Estimates, from a fitted model

For each compound: ML-estimated melting temperature [K]; ML-estimated heat of formation [eV/atom]; ML-estimated highest zone-center phonon frequency [cm⁻¹]; ML-estimated rigidity modulus [GPa]
TmCu2Si2 = 1689 -0.57 457 70
KLuH4 = 1030 -0.49 1384 21.6
CaC2O5 = 985 -2.06 1685 27.1
Cs3AlCl6 = 779 -2.23 398 6.1
RhP = 1508 -0.71 440 85
Mo2As = 1842 -0.18 314 82
Rb3PrF6 = 1267 -3.48 409 13.2
ZnIBr = 664 -0.93 233 7.6